Learned estimates of DFT results for materials that may not exist (not first-principles results)

tetragonal IBO4 (space group #88) / ML-r²SCAN / cell volume per atom 11.4 Å³ per atom
rhombohedral Ag2VO3 (space group #148) / ML-r2SCAN+rVV10 / total magnetic moment per atom 0.026 μB per atom
rhombohedral CdFeCl4 (space group #166) / ML-r2SCAN+U+rVV10 / predicted minimum direct band gap 2.97 eV
monoclinic HfTi2O6 (space group #8) / ML-r²SCAN / maximum shear piezoelectric coefficient d 62 pC/N
monoclinic Rh5Cu2Au4 (space group #12) / ML-r²SCAN / Im ε_inter at ħω = 0.5 eV 142
Si(111) with a HfIr3 overlayer / ML-r2SCAN with HSE06 band edges (remark: this method failed a lab check) / hole Schottky barrier 0.54 eV
orthorhombic Ni2Co2Al (space group #74) / ML-r²SCAN / ρλ 9.7 ×10⁻¹⁶ Ω m²
orthorhombic La2Co2Si (space group #71) / ML-r²SCAN / (ρλ)_max (worst transport axis) 37.9 ×10⁻¹⁶ Ω m²
monoclinic Cs7BaFe7TeSe14 (space group #15) / ML-r2SCAN+rVV10 / energy offset of the second conduction band from the first 0.02 eV
monoclinic Sr3TeS6 (space group #14) / ML-r²SCAN / maximum longitudinal phonon frequency at the Gamma point 365 cm⁻¹
Y4Ni3Mg (space group P-4) / ML-r²SCAN / absorptive part ε_2 of the interband dielectric function averaged from 800 to 2500 nm 38.7
AgAu6Al (space group P4/mmm) / ML-r²SCAN / product of resistivity and electron mean free path along the most favourable axis 9.8 ×10⁻¹⁶ Ω m²
Zr2Pd on ZnO(0001) / ML-r2SCAN with HSE06 band edges (remark: this method failed a lab check) / hole Schottky barrier 3.02 eV
tetragonal ZnVRhIr (space group #99) / ML-r²SCAN / R at λ = 650 nm 59.3 %
rhombohedral Ba2AsCl (space group #166), at 300 K / ML-r2SCAN+rVV10 / ω at 50% κ_ph accumulation 48.1 cm⁻¹
rhombohedral Eu2AsI (space group #166) / ML-r2SCAN+rVV10 / absorption cross section per unit volume of a small sphere in water from 400 to 700 nm 7.50 μm²/μm³